Compound & Space group & Method & Elastic constant C11 [GPa] \\
\hline
tetragonal ScHf2Co3 & P4/mmm & ML-DFT-r2SCAN & 248 \\